Within ML-r2SCAN+rVV10, Ge16H14FeW6S4 [P-1, triclinic] is found to have a bulk modulus of 49 GPa. Within ML-r²SCAN, Sc4GaCFe [Cmcm] is found to have a bulk modulus of 88 GPa. Within ML-r²SCAN, CaZr3Mn6VSi6Sn5 [Cm] is found to have a bulk modulus of 83 GPa. Within ML-r²SCAN, ZrTaSb [P4/nmm, tetragonal] is found to have a bulk modulus of 134 GPa. Within ML-r²SCAN, Mn5IrPt2 [I4/mmm, tetragonal] is found to have a bulk modulus of 158 GPa. Within ML-r²SCAN, MgSn [P2_1/m, monoclinic] is found to have a bulk modulus of 47 GPa. Within ML-r2SCAN+rVV10, Ba2LiEuGaSb [P3m1, trigonal] is found to have a bulk modulus of 26 GPa. BiTa3Te6 [P6_322, hexagonal] was studied in ML-r²SCAN, where its bulk modulus equals 49 GPa. Within ML-r²SCAN, AuIrF6 [P-1, triclinic] is found to have a bulk modulus of 27 GPa. V2NiTe6 [C2/m, monoclinic] was studied in ML-r2SCAN+rVV10, where its bulk modulus equals 28 GPa. Within ML-r²SCAN, Au4Co2IrCu [Imma, orthorhombic] is found to have a bulk modulus of 167 GPa. Within ML-r²SCAN, Zr5CZn2Ge [P4/mmm, tetragonal] is found to have a bulk modulus of 122 GPa.